Estimated by a model fitted to DFT

When IrO2 (100)/Pd2Si (10-10) is calculated with ML-predicted r2SCAN+rVV10, the work per unit area to separate the interface into two free surfaces is 2.84 J m⁻². We ran ML-predicted r2SCAN+rVV10 on P63mc Ru7B3(0001) on P42/nmc ZrO2(101) (remark: this method failed a lab check: work of separation) and found that its work per unit area to separate the interface into two free surfaces is 2.19 J m⁻². When Im-3m Ta(100) on P63/mmc Cd(10-11) is calculated with ML-predicted r2SCAN+rVV10, the work per unit area to separate the interface into two free surfaces is 2.78 J m⁻². We ran ML-predicted r2SCAN+rVV10 on RbLaSe2 (10-14)/GaBO3 (10-11) and found that its work per unit area to separate the interface into two free surfaces is 1.11 J m⁻². We ran ML-predicted r2SCAN+rVV10 on LaH2 (111)/A15 W (111) and found that its work per unit area to separate the interface into two free surfaces is 3.17 J m⁻². When Cr (110) on a C40-type TaSi2 (11−21) substrate is calculated with ML-predicted r2SCAN+rVV10 (remark: this method has passed no lab check, and failed one on pairs that react), the reversible work per unit area to separate the interface into two free surfaces is 4.24 J m⁻². We ran ML-predicted r2SCAN+rVV10 on Yb (100)/Ru (10-10) and found that its work per unit area to separate the interface into two free surfaces is 3.09 J m⁻². When HfB12 (100)/HfN (100) is calculated with ML-predicted r2SCAN+rVV10, the work per unit area to separate the interface into two free surfaces is 3.02 J m⁻². When V3B2 (201)/Pt2Si (112) is calculated with ML-predicted r2SCAN+rVV10, the work per unit area to separate the interface into two free surfaces is 4.09 J m⁻². We ran ML-predicted r2SCAN+rVV10 on Sb (0001)/Sn2S3 (101) (remark: this method failed a lab check: work of separation) and found that its work per unit area to separate the interface into two free surfaces is 0.24 J m⁻². We ran ML-predicted r2SCAN+rVV10 on ThS2 (001)/BaMg2Sb2 (0001) and found that its work per unit area to separate the interface into two free surfaces is 0.9 J m⁻². When CuPd (110) on a V-terminated 211 MAX-type V2AlC (0001) substrate is calculated with ML-predicted r2SCAN+rVV10 (remark: this method has passed no lab check, and failed one on pairs that react), the reversible work per unit area to separate the interface into two free surfaces is 4.7 J m⁻². When hexagonal La (0001)/t-HfO2 (101) is calculated with ML-predicted r2SCAN+rVV10 (remark: this method failed a lab check: work of separation), the work per unit area to separate the interface into two free surfaces is 1.76 J m⁻². When Cr3Si (111)/Er (0001) is calculated with ML-predicted r2SCAN+rVV10, the work per unit area to separate the interface into two free surfaces is 3.94 J m⁻². We ran ML-predicted r2SCAN+rVV10 on Fm-3m Ni(110) on P63/mmc MoTe2(0001) (remark: this method failed a lab check: work of separation) and found that its work per unit area to separate the interface into two free surfaces is 1.52 J m⁻². When TiAl (101)/Sr4As2O (001) is calculated with ML-predicted r2SCAN+rVV10 (remark: this method failed a lab check: work of separation), the work per unit area to separate the interface into two free surfaces is 1.28 J m⁻². We ran ML-predicted r2SCAN+rVV10 on Ti(0001) on KMgF3(110) (cubic perovskite structure) (remark: this method failed a lab check: a work of adhesion's change between two substrates) and found that its reversible work per unit area to separate the interface into two free surfaces is 1.02 J m⁻². We ran ML-predicted r2SCAN+rVV10 on I4/mmm HfH2(112) on Pca21 ZrO2(100) (remark: this method failed a lab check: work of separation) and found that its work per unit area to separate the interface into two free surfaces is 1.54 J m⁻². We ran ML-predicted r2SCAN+rVV10 on NiB (111)/Nb3B2 (100) and found that its work per unit area to separate the interface into two free surfaces is 4.25 J m⁻². We ran ML-predicted r2SCAN+rVV10 on Mo2GaC (0001)/Cu2ZnGeSe4 (001) (remark: this method failed a lab check: work of separation) and found that its work per unit area to separate the interface into two free surfaces is 2.71 J m⁻². When Fm-3m Cu(100) on Pm-3m LaZn(100) is calculated with ML-predicted r2SCAN+rVV10, the work per unit area to separate the interface into two free surfaces is 3.02 J m⁻². We ran ML-predicted r2SCAN+rVV10 on Rb2TeCl6 (111)/hexagonal MoTe2 (0001) and found that its work per unit area to separate the interface into two free surfaces is 0.24 J m⁻². When PdCu3 (100)/CuSbS2 (001) is calculated with ML-predicted r2SCAN+rVV10 (remark: this method failed a lab check: work of separation), the work per unit area to separate the interface into two free surfaces is 1.54 J m⁻². When Cr3Si (110)/YPO4 (100) is calculated with ML-predicted r2SCAN+rVV10 (remark: this method failed a lab check: work of separation), the work per unit area to separate the interface into two free surfaces is 1.75 J m⁻².